Surrogate-model predictions (not first-principles results)

C49-TiSi2 on AlN(0001); ML-r2SCAN with HSE06 band edges (remark: this method failed a lab check); n-type barrier height 2.6 eV
C9H8N3O5SV (P21/m); ML-r2SCAN+rVV10; electron band mass 6 mₑ
P4/mmm NbRu(110) on P63/mmc WS2(0001); ML-r2SCAN+rVV10 with HSE06 band edges (remark: this method failed a lab check); n-type barrier height 0.7 eV
amorphous 75.3ZrO2-17.2SiO2-7.5Y2O3 (mol%); ML-r2SCAN+rVV10 (remark: a learned potential made the glass); mass density (ρ) 5.0 g cm⁻³
a-As45Zr11S27Te17; ML-r2SCAN+rVV10 (remark: a learned potential made the glass); mass density (ρ) 4.4 g cm⁻³
Mg3IrAg2 (Cmmm, no. 65); ML-r2SCAN meta-GGA; Drude plasma energy ħΩ_p 5.7 eV
Rb3K2OsO6 (P-4, no. 81); ML-r2SCAN meta-GGA; effective mass of a hole (m*_h) 17 mₑ
amorphous 68.9In2O3-19.8Nb2O5-11.3WO3 (mol%); ML-r2SCAN+rVV10 (remark: a learned potential made the glass); energy of formation ΔE_f -2.1 eV per atom